Ti₂MnVCr₂C₄ (Amm2, #38), neutral point defect v(C), at the C-rich extreme by ML-r²SCAN → defect formation energy 0.94 eV
Zr₃SO₂ (Fddd, #70), neutral point defect V(O), at the O-rich extreme by ML-r²SCAN → defect formation energy 5.44 eV
silver uranium selenide Ag₃USe₄ (C2/m, #12), neutral point defect V(Se), at the Se-rich extreme by ML-r2SCAN+rVV10 → defect formation energy 1.50 eV
silver aluminum strontium oxide Ag₃AlSr₂O₆ (C2/m, #12), neutral point defect V(Ag), at the Ag-rich extreme by ML-r²SCAN → defect formation energy 1.00 eV
silver zinc aluminum oxide AgZn₂AlO₄ (R3̄m, #166), neutral point defect V(O), at the O-rich extreme by ML-HSE → defect formation energy 3.89 eV
yttrium molybdenum oxide Y₂MoO₆ (P2/c, #13), neutral point defect V(O), at the O-rich extreme by ML-r²SCAN → defect formation energy 4.32 eV
Ni2SrO3 (Pmmn), neutral O vacancy, O-rich by ML-r²SCAN → defect formation energy 3.99 eV
Hg₅TeS₄ (I4̄m2, #119), neutral point defect V(S), at the S-rich extreme by ML-r²SCAN → defect formation energy 1.15 eV